A fitted model's guesses for real and hypothetical materials (not calculations):

We ran ML-r2SCAN with HSE06's shift on non-crystalline Al0.83Zr0.17O1.06N0.35 (remark: a learned potential made the glass; this method failed a lab check) and found that its estimated Tauc gap energy E_T is 4.27 eV.
When non-crystalline SnO2-ZnO-SiO2 (molar ratio 66:24:10) is calculated with ML-r2SCAN with HSE06's shift (remark: a learned potential made the glass; this method failed a lab check), the estimated Tauc gap energy E_T is 2.42 eV.